Estimates for ideal, clean interfaces

cubic HoTl(110)/cubic NiMnSb(111)
functional: surrogate r2SCAN+rVV10
work of separation: 2.45 J/m²

orthorhombic Sr2PdO3(101)/trigonal La2O3(0001)
functional: surrogate r2SCAN+rVV10
work of separation: 1.08 J/m²

monoclinic HgCdO2(100)/trigonal Sm2O2S(0001)
functional: surrogate r2SCAN+rVV10
work of separation: 0.99 J/m²

Im-3m Nb(100) on Fm-3m BaS(100)
functional: surrogate r2SCAN+rVV10
remark: this method failed a lab check: work of separation
work of separation: 1.13 J/m²

cubic DyH2(111)/cubic Ir(100)
functional: surrogate r2SCAN+rVV10
work of separation: 3.84 J/m²

tetragonal CoPt(101)/tetragonal Sn(100)
functional: surrogate r2SCAN+rVV10
work of separation: 2.58 J/m²

trigonal Ni2In3(01-11)/L12 CuAu3(110)
functional: surrogate r2SCAN+rVV10
work of separation: 2.33 J/m²

bcc Ta(110)/tetragonal Ti5Se4(100)
functional: surrogate r2SCAN+rVV10
work of separation: 1.94 J/m²

rhombohedral RbHoSe2(0001)/trigonal CaMg2Sb2(0001)
functional: surrogate r2SCAN+rVV10
work of separation: 0.25 J/m²

Ce(001) on NaTaO3(120) (orthorhombic perovskite structure)
functional: surrogate r2SCAN+rVV10
remark: this method failed a lab check: a work of adhesion's change between two substrates
work of separation: 1.57 J/m²

half-Heusler YPtSb(100)/tetragonal PdS(001)
functional: surrogate r2SCAN+rVV10
work of separation: 2.03 J/m²

Pm-3m YMg(110) on Fd-3m ZrW2(110)
functional: surrogate r2SCAN+rVV10
work of separation: 3.49 J/m²

fcc Co(100)/trigonal SrZn2As2(10-11)
functional: surrogate r2SCAN+rVV10
remark: this method failed a lab check: work of separation
work of separation: 1.89 J/m²

delafossite PtCoO2(0001)/trigonal HfS2(0001)
functional: surrogate r2SCAN+rVV10
remark: this method failed a lab check: work of separation
work of separation: 2.18 J/m²

cubic Mg2Ge(110)/cubic RbBr(100)
functional: surrogate r2SCAN+rVV10
work of separation: 0.33 J/m²

Pm-3m ZrRu(110) on I-42d CuGaS2(110)
functional: surrogate r2SCAN+rVV10
remark: this method failed a lab check: work of separation
work of separation: 2.39 J/m²